Q: What does ML-r²SCAN with HSE06's shift give for amorphous 88.7SiO2–8.2MgO–3.1Al2O3 (mol%) (remark: a learned potential made the glass; this method failed a lab check)?
A: The predicted Tauc gap energy E_T is 7.13 eV.

Q: What does ML-r²SCAN with HSE06's shift give for amorphous 62.1TiO2–26.9La2O3–11Ta2O5 (mol%) (remark: a learned potential made the glass; this method failed a lab check)?
A: The predicted Tauc gap energy E_T is 4.47 eV.

Q: What does ML-r²SCAN with HSE06's shift give for amorphous 48SrO–43SiO2–9MgO (mol%) (remark: a learned potential made the glass; this method failed a lab check)?
A: The predicted Tauc gap energy E_T is 5.73 eV.

Task: estimate the ML-r²SCAN with HSE06's shift result for amorphous 30.5La2O3–25.8Al2O3–43.8HfO2 (mol%) (remark: a learned potential made the glass; this method failed a lab check).
Answer: predicted Tauc gap energy E_T 5.65 eV

Q: What does ML-r²SCAN with HSE06's shift give for a-Al28Ge6S66 (remark: a learned potential made the glass; this method failed a lab check)?
A: The predicted Tauc gap energy E_T is 2.84 eV.

Task: estimate the ML-r²SCAN with HSE06's shift result for amorphous La97Ga3 oxide (remark: a learned potential made the glass; this method failed a lab check).
Answer: predicted Tauc gap energy E_T 4.85 eV

Task: estimate the ML-r²SCAN with HSE06's shift result for amorphous 94HfO2–6GeO2 (mol%) (remark: a learned potential made the glass; this method failed a lab check).
Answer: predicted Tauc gap energy E_T 5.40 eV

Task: estimate the ML-r²SCAN with HSE06's shift result for amorphous 53.6HfO2–43.3SiO2–3.1Lu2O3 (mol%) (remark: a learned potential made the glass; this method failed a lab check).
Answer: predicted Tauc gap energy E_T 5.89 eV

Task: estimate the ML-r²SCAN with HSE06's shift result for amorphous La59Hf41 oxynitride with 30% N (remark: a learned potential made the glass; this method failed a lab check).
Answer: predicted Tauc gap energy E_T 3.39 eV

Q: What does ML-r²SCAN with HSE06's shift give for amorphous 46.2Nb2O5–35.8Al2O3–6.6La2O3–11.3SiO2 (mol%) (remark: a learned potential made the glass; this method failed a lab check)?
A: The predicted Tauc gap energy E_T is 4.42 eV.

Task: estimate the ML-r²SCAN with HSE06's shift result for amorphous 87TiO2–13SiO2 (mol%) (remark: a learned potential made the glass; this method failed a lab check).
Answer: predicted Tauc gap energy E_T 4.08 eV

Task: estimate the ML-r²SCAN with HSE06's shift result for amorphous B71Hf18Ti7Si4 oxide (remark: a learned potential made the glass; this method failed a lab check).
Answer: predicted Tauc gap energy E_T 4.79 eV

Task: estimate the ML-r²SCAN with HSE06's shift result for amorphous 76.2SiO2–19Al2O3–4.8ZnO (mol%) (remark: a learned potential made the glass; this method failed a lab check).
Answer: predicted Tauc gap energy E_T 6.12 eV

Task: estimate the ML-r²SCAN with HSE06's shift result for amorphous Al63Y37 oxynitride with 5% N (remark: a learned potential made the glass; this method failed a lab check).
Answer: predicted Tauc gap energy E_T 5.15 eV

Q: What does ML-r²SCAN with HSE06's shift give for a-Al0.72Sr0.17Si0.11O0.98N0.327 (remark: a learned potential made the glass; this method failed a lab check)?
A: The predicted Tauc gap energy E_T is 4.69 eV.

Task: estimate the ML-r²SCAN with HSE06's shift result for amorphous Co72Nb28 oxide (remark: a learned potential made the glass; this method failed a lab check).
Answer: predicted Tauc gap energy E_T 3.91 eV

Task: estimate the ML-r²SCAN with HSE06's shift result for a-Si0.91Ti0.09O1.581N0.279 (remark: a learned potential made the glass; this method failed a lab check).
Answer: predicted Tauc gap energy E_T 4.21 eV

Task: estimate the ML-r²SCAN with HSE06's shift result for a-Te0.69Si0.2Zr0.11O1.31N0.46 (remark: a learned potential made the glass; this method failed a lab check).
Answer: predicted Tauc gap energy E_T 3.05 eV

Q: What does ML-r²SCAN with HSE06's shift give for amorphous Al81Mg19 oxide (remark: a learned potential made the glass; this method failed a lab check)?
A: The predicted Tauc gap energy E_T is 5.26 eV.

Task: estimate the ML-r²SCAN with HSE06's shift result for amorphous Si51Y49 oxide (remark: a learned potential made the glass; this method failed a lab check).
Answer: predicted Tauc gap energy E_T 6.30 eV

Task: estimate the ML-r²SCAN with HSE06's shift result for amorphous 79.6ZrO2–10.5Y2O3–9.9BaO (mol%) (remark: a learned potential made the glass; this method failed a lab check).
Answer: predicted Tauc gap energy E_T 5.21 eV

Q: What does ML-r²SCAN with HSE06's shift give for amorphous 52Ta2O5–48B2O3 (mol%) (remark: a learned potential made the glass; this method failed a lab check)?
A: The predicted Tauc gap energy E_T is 4.92 eV.

Q: What does ML-r²SCAN with HSE06's shift give for amorphous 71.7HfO2–15.6Ga2O3–12.7ZrO2 (mol%) (remark: a learned potential made the glass; this method failed a lab check)?
A: The predicted Tauc gap energy E_T is 5.26 eV.

Task: estimate the ML-r²SCAN with HSE06's shift result for a-Si0.9Al0.1O0.515N0.957 (remark: a learned potential made the glass; this method failed a lab check).
Answer: predicted Tauc gap energy E_T 4.96 eV